Estimated by a model fitted to DFT

compound  symmetry  case  method  complex binding energy for total charge +3 [eV]
o-HfO2  Pca21  first-neighbour pair formed by Mg occupying one Hf site and the Cr interstitial  estimated HSE06  2.07